Values estimated by a neural network (not first-principles results)

ML-HSE06 gives TlBiHf2(BO3)4 (space group R-3) an estimated band gap of 5.0 eV.
ML-HSE06 gives thallium tantalum fluoride (TlTaF6) (space group Pa-3) an estimated band gap of 6.6 eV.
ML-HSE06+D3 gives scandium indium sulfide (Sc3InS6) (space group C2/c) an estimated band gap of 2.2 eV.
ML-HSE06 predicts that Sr4Y6CdAsS10 (space group P1) has an estimated band gap of 0.0 eV.
ML-HSE06 gives SnTeO4F2 (space group P2/c) an estimated band gap of 3.3 eV.
ML-HSE06 gives yttrium nickel hafnium nitride (Y3NiHfN5) (space group Cm) an estimated band gap of 1.1 eV.
ML-HSE06 predicts that FrHgCl3 (space group Pm-3m) has an estimated band gap of 0.8 eV.
ML-HSE06 predicts that Lu2MgWO4N2 (space group P21) has an estimated band gap of 4.0 eV.